At the ML-DFT-HSE06 level, the (001) surface of Ba4Si11Po6Rh2 in P-1 (from the bulk band edges) shows an E_vac − E_VBM of 4.42 eV. At the ML-r²SCAN+rVV10 level, amorphous Ti57Co17Al17Mg9 oxide (remark: a learned potential made the glass) shows a modulus of elasticity in tension of 125 GPa. At the ML-DFT-r2SCAN level, La3Cu2Ga4 in C2/m shows a Drude plasma frequency of 2.66 eV. At the ML-DFT-r2SCAN level, a (101̄1)-oriented surface of nickel manganese oxide NiMn₅O₈ in R3̄m, #166 shows an electron work function of 3.80 eV.